Estimated by a model fitted to DFT

Within ML-r2SCAN+rVV10, GeTe(110) (Fm-3m) on a NdScO3(001) (Pnma) substrate is found to have a work of separation per unit area of 1.02 J m-2.
Within ML-r2SCAN+rVV10, P-3m1 Ti2O(10-10) on P-3m1 Ag2F(01-11) is found to have a work of separation per unit area of 3.93 J m-2.
CoSn2(101) (I4/mcm) on a CaZn2As2(10-11) (P-3m1) substrate was studied in ML-r2SCAN+rVV10 (remark: this method failed a lab check: work of separation), where its work of separation per unit area equals 0.6 J m-2.
Fd-3m MgCu2(110) on Pa-3 PdAs2(110) was studied in ML-r2SCAN+rVV10, where its work of separation per unit area equals 2.32 J m-2.
Cu3Al(100) (Pmmn) on a MoTe2(0001) (P63/mmc) substrate was studied in ML-r2SCAN+rVV10 (remark: this method failed a lab check: work of separation), where its work of separation per unit area equals 0.82 J m-2.
Within ML-r2SCAN+rVV10, Cmc21 ZrGeTe4(010) on Pnnm InS(010) is found to have a work of separation per unit area of 0.28 J m-2.
Within ML-r2SCAN+rVV10, Fddd SrN6(001) on Fm-3m PbS(100) is found to have a work of separation per unit area of 0.29 J m-2.
V3B2(100) (P4/mbm) on a GeO2(100) (P42/mnm) substrate was studied in ML-r2SCAN+rVV10 (remark: this method failed a lab check: work of separation), where its work of separation per unit area equals 3.42 J m-2.
V3B4(001) (Immm) on a Co(111) (Fm-3m) substrate was studied in ML-r2SCAN+rVV10, where its work of separation per unit area equals 4.91 J m-2.
TmTl(111) (Pm-3m) on a Th3P4(110) (I-43d) substrate was studied in ML-r2SCAN+rVV10 (remark: this method failed a lab check: work of separation), where its work of separation per unit area equals 2.01 J m-2.
Ni2Si(101) (Pnma) on a Cs2S(001) (Pnma) substrate was studied in ML-r2SCAN+rVV10 (remark: this method failed a lab check: work of separation), where its work of separation per unit area equals 0.93 J m-2.
Fe(110) (Im-3m) on a Mo2C(101) (Pbcn) substrate was studied in ML-r2SCAN+rVV10, where its work of separation per unit area equals 4.27 J m-2.
Fm-3m ScS(100) on P4mm BaTiO3(100) was studied in ML-r2SCAN+rVV10 (remark: this method failed a lab check: work of separation), where its work of separation per unit area equals 1.49 J m-2.
Within ML-r2SCAN+rVV10, C-terminated antiperovskite-type Ti3AlC(111) covered by Co(0001) (remark: this method has passed no lab check, and failed one on pairs that react) is found to have an interface separation energy of 4.48 J m-2.
Within ML-r2SCAN+rVV10, Ac(111) (Fm-3m) on a PdSi(101) (Pnma) substrate is found to have a work of separation per unit area of 2.59 J m-2.
Within ML-r2SCAN+rVV10, V3Sb(100) (Pm-3n) on a ZrRu(100) (Pm-3m) substrate is found to have a work of separation per unit area of 4.48 J m-2.